Machine-learning estimates for real and hypothetical materials.

tetragonal C₂InP [I4̄2d], Li at an interstitial site (Liᵢ) by ML-HSE (remark: further charges may be stable) → E(1+/0) - E_VBM 2.45 eV
amorphous B52N26Fe22 at 2.186 g/cm³ by ML-r2SCAN+rVV10 (remark: a learned potential made the glass) → Young's modulus E 210 GPa
orthorhombic O₄SnTa [Pnna] by ML-r²SCAN → ε_s 46.6
orthorhombic Be₇In₂Pt₉(010) surface [Cmmm] by ML-RPBE → E_ads(H) from RPBE -0.09 eV